Properties predicted by machine learning for materials that may not exist (not simulated directly).

- In0.1875Al0.125Ga0.6875As/gallium arsenide heterojunction on In0.96Ga0.04P(001): ML-HSE06 + SOC (remark: this method failed a lab check) barrier height for holes going from In0.1875Al0.125Ga0.6875As to GaAs -0.13 eV
- germanium/Si0.4375Ge0.5Sn0.0625 heterojunction on Si0.75Ge0.25(001): ML-HSE06 + SOC (remark: this method failed a lab check) barrier height for holes going from Ge to Si0.4375Ge0.5Sn0.0625 0.32 eV
- In0.4375Ga0.5625As/In0.25Ga0.75As0.5Sb0.5 heterojunction on Si(001): ML-HSE06 + SOC (remark: this method failed a lab check) barrier height for holes going from In0.4375Ga0.5625As to In0.25Ga0.75As0.5Sb0.5 -0.59 eV
- gallium antimonide/In0.5Al0.5As0.1875Sb0.8125 heterojunction on GaSb(110): ML-HSE06 + SOC (remark: this method failed a lab check) barrier height for holes going from GaSb to In0.5Al0.5As0.1875Sb0.8125 0.18 eV
- Si0.75Ge0.1875Sn0.0625/Si0.3125Ge0.6875 on Si(001): ML-HSE06 + SOC (remark: this method failed a lab check) barrier height for holes going from Si0.75Ge0.1875Sn0.0625 to Si0.3125Ge0.6875 -0.28 eV
- Hg0.5Cd0.5Te/Cd0.125Mg0.875Te heterojunction on InAs(110): ML-HSE06 + SOC (remark: this method failed a lab check) barrier height for holes going from Hg0.5Cd0.5Te to Cd0.125Mg0.875Te 0.96 eV
- AlAs0.375P0.625/Al0.9375Ga0.0625P heterojunction on In0.3125Ga0.6875P(001): ML-HSE06 + SOC (remark: this method failed a lab check) barrier height for holes going from AlAs0.375P0.625 to Al0.9375Ga0.0625P 0.12 eV
- aluminum arsenide/Al0.5625Ga0.4375As heterojunction on GaP(110): ML-HSE06 + SOC (remark: this method failed a lab check) barrier height for holes going from AlAs to Al0.5625Ga0.4375As -0.26 eV
- InAs0.5625P0.4375/GaAs0.1875Sb0.8125 heterojunction on GaAs(110): ML-HSE06 + SOC (remark: this method failed a lab check) barrier height for holes going from InAs0.5625P0.4375 to GaAs0.1875Sb0.8125 -0.80 eV
- Al0.125Ga0.875As0.9375P0.0625/Al0.5Ga0.5As heterojunction on GaAs(110): ML-HSE06 + SOC (remark: this method failed a lab check) barrier height for holes going from Al0.125Ga0.875As0.9375P0.0625 to Al0.5Ga0.5As 0.20 eV
- Al0.1875Ga0.8125As0.0625P0.9375/GaAs on GaAs(001): ML-HSE06 + SOC (remark: this method failed a lab check) barrier height for holes going from Al0.1875Ga0.8125As0.0625P0.9375 to GaAs -0.37 eV
- In0.0625Al0.8125Ga0.125N/Al0.375Ga0.625N heterojunction on GaN(0001): ML-HSE06 + SOC (remark: this method failed a lab check) barrier height for holes going from In0.0625Al0.8125Ga0.125N to Al0.375Ga0.625N -0.22 eV